Output of a DFT surrogate for materials that may not exist.

ML-DFT-r2SCAN run on yttrium iridium rhodium silicide Y2IrRhSi4 (Amm2, No. 38) finished: K = 137 GPa
ML-DFT-r2SCAN run on zirconium gallium nitride Zr4Ga2N (I4/mmm, No. 139) finished: Drude plasma energy (maximum over directions) = 3.32 eV